Estimates for ideal, clean interfaces

With estimated r2SCAN+rVV10, we obtain for orthorhombic CrB(010) on a tetragonal In(101) substrate a work of separation of 3.14 J/m2.

With estimated r2SCAN+rVV10, we obtain for cubic BaZrO₃(110) on an orthorhombic GdAlO₃(100) substrate a work of separation of 1.79 J/m2.

Calculations on tetragonal TiGa₃(101) on an orthorhombic Cu₂MgSiS₄(010) substrate with estimated r2SCAN+rVV10 (remark: this method failed a lab check: work of separation) yield a work of separation of 1.04 J/m2.

Calculations on a Ru(0001) coating on brookite-structured TiO₂(110) with estimated r2SCAN+rVV10 (remark: this method failed a lab check: a work of adhesion's change between two substrates) yield a work of separation of 1.43 J/m2.